Machine-learning estimates, not calculations

1. CuAu-I ordered InGaAs2 (P-4m2), Si on In's site next to interstitial Ni, an ordered alloy: ML-estimated HSE06 Eb (neutral defects, positive means attraction) 0.14 eV
2. rutile titania, complex formed by a vacant Ti site and B replacing Ti: estimated HSE06 Eb (neutral defects, positive means attraction) 0.69 eV
3. 4H-silicon carbide (P6_3mc, hexagonal), complex formed by a vacant Si site and Se replacing Si: ML-estimated HSE06 Eb (neutral defects, positive means attraction) 3.15 eV
4. baddeleyite-type hafnia, complex formed by K replacing Hf and B replacing Hf: ML-HSE06 Eb (B(Hf)[0] + K(Hf)[0] → (B(Hf)–K(Hf))[0], positive means attraction) 2.45 eV
5. C (Fd-3m), vacancy of C next to interstitial Li: estimated HSE06 Eb (Va(C)[-2] + Li(i)[0] → (Va(C)–Li(i))[-2], positive means attraction) 6.71 eV
6. alpha-aluminum oxide, complex formed by Hf replacing Al and Ca replacing Al: surrogate HSE06 Eb (neutral defects, positive means attraction) 6.5 eV
7. baddeleyite (zirconium dioxide), complex formed by interstitial Fe and Ba replacing Zr: estimated HSE06 Eb (Ba(Zr)[-2] + Fe(i)[0] → (Ba(Zr)–Fe(i))[-2], positive means attraction) 0.36 eV
8. diamond cubic silicon, complex formed by interstitial Ni and interstitial H: ML-estimated HSE06 Eb (neutral defects, positive means attraction) 0.45 eV
9. rutile SnO2 (P42/mnm), Al on Sn's site next to Se on O's site: ML-HSE06 Eb (neutral defects, positive means attraction) 1.27 eV
10. zinc-blende GaP (F-43m), Ta on Ga's site next to Ti on Ga's site: estimated HSE06 Eb (neutral defects, positive means attraction) 0.27 eV
11. cubic indium(III) oxide, complex formed by Si replacing In and Ca replacing In: ML-estimated HSE06 Eb (Ca(In)[-1] + Si(In)[+1] → (Ca(In)–Si(In))[0], positive means attraction) 0.67 eV
12. zinc-blende gallium(III) arsenide, complex formed by Y replacing Ga and Ge replacing Ga: surrogate HSE06 Eb (Fermi level at the conduction band minimum, positive means attraction) 0.03 eV
13. wurtzite beryllia, complex formed by Fe replacing Be and Cl replacing O: ML-HSE06 Eb (Fermi level in the middle of the gap, positive means attraction) 0.49 eV
14. InGaZnO4 (IGZO) (P2/m, monoclinic), complex formed by Zr replacing In and Hf replacing In, ordered alloy: estimated HSE06 Eb (Hf(In)[+1] + Zr(In)[+1] → (Hf(In)–Zr(In))[+2], positive means attraction) -0.06 eV
15. BN (boron nitride) (F-43m, cubic), complex formed by Re replacing B and Ge replacing B: estimated HSE06 Eb (Ge(B)[-1] + Re(B)[-1] → (Ge(B)–Re(B))[-2], positive means attraction) 1.53 eV
16. 2H-aluminum nitride, complex formed by Sn replacing Al and Mo replacing Al: ML-estimated HSE06 Eb (Mo(Al)[-1] + Sn(Al)[+1] → (Mo(Al)–Sn(Al))[0], positive means attraction) 0.78 eV
17. HfZrO4 (HZO) (Pc, monoclinic), complex formed by Ta replacing Hf and Sc replacing Zr, ordered alloy: estimated HSE06 Eb (Sc(Zr)[-1] + Ta(Hf)[-3] → (Sc(Zr)–Ta(Hf))[-4], positive means attraction) -0.26 eV
18. 2H-tungsten diselenide, complex formed by Sr replacing W and Nb replacing W: ML-predicted HSE06 Eb (neutral defects, positive means attraction) 0.74 eV
19. α-quartz silicon dioxide (P3_221, trigonal), complex formed by a vacant Si site and As replacing O: ML-predicted HSE06 Eb (Fermi level in the middle of the gap, positive means attraction) 8.1 eV
20. diamond-cubic Ge (Fd-3m), Cl on Ge's site next to Sb on Ge's site: estimated HSE06 Eb (neutral defects, positive means attraction) 1.17 eV
21. alpha-stannous oxide (P4/nmm, tetragonal), complex formed by Nb replacing Sn and Na replacing Sn: ML-HSE06 Eb (Na(Sn)[-1] + Nb(Sn)[+1] → (Na(Sn)–Nb(Sn))[0], positive means attraction) 0.31 eV
22. wurtzite GaN (P63mc), Be on Ga's site next to Y on Ga's site: ML-estimated HSE06 Eb (Be(Ga)[-1] + Y(Ga)[0] → (Be(Ga)–Y(Ga))[-1], positive means attraction) 0.2 eV
23. C-type yttria, complex formed by a vacant Y site and Zn replacing Y: surrogate HSE06 Eb (Zn(Y)[-1] + Va(Y)[0] → (Zn(Y)–Va(Y))[-1], positive means attraction) 0.9 eV
24. rutile germania, complex formed by Mg replacing Ge and Al replacing Ge: ML-HSE06 Eb (Al(Ge)[-1] + Mg(Ge)[0] → (Al(Ge)–Mg(Ge))[-1], positive means attraction) 0.38 eV
25. wurtzite zinc(II) oxide, complex formed by P replacing O and Cl replacing O: estimated HSE06 Eb (Cl(O)[+1] + P(O)[-1] → (Cl(O)–P(O))[0], positive means attraction) 0.46 eV
26. tetragonal SrTiO3 (I4/mcm), Al on Sr's site next to La on Sr's site: ML-estimated HSE06 Eb (neutral defects, positive means attraction) -0.17 eV
27. zinc-blende indium(III) phosphide, complex formed by Mo replacing In and Mg replacing In: estimated HSE06 Eb (Mg(In)[-1] + Mo(In)[+1] → (Mg(In)–Mo(In))[0], positive means attraction) 0.31 eV
28. zinc-blende GeSi, complex formed by interstitial F and Sc replacing Ge, ordered alloy: ML-HSE06 Eb (Sc(Ge)[-1] + F(i)[-1] → (Sc(Ge)–F(i))[-2], positive means attraction) 0.16 eV
29. β-Ga2O3 (C2/m), I on O's site next to Li on Ga's site: ML-predicted HSE06 Eb (I(O)[+1] + Li(Ga)[0] → (I(O)–Li(Ga))[+1], positive means attraction) 2.83 eV
30. zinc-blende ZnSe, complex formed by interstitial C and a vacant Zn site: ML-HSE06 Eb (Va(Zn)[-2] + C(i)[+1] → (Va(Zn)–C(i))[-1], positive means attraction) 1.95 eV
31. MgO (magnesia) (Fm-3m, cubic), complex formed by a vacant O site and Sr replacing Mg: ML-predicted HSE06 Eb (Fermi level in the middle of the gap, positive means attraction) 0.54 eV
32. 2H-MoS2 (P63/mmc), Si on Mo's site next to interstitial Cl: ML-HSE06 Eb (Fermi level at the conduction band minimum, positive means attraction) 0.99 eV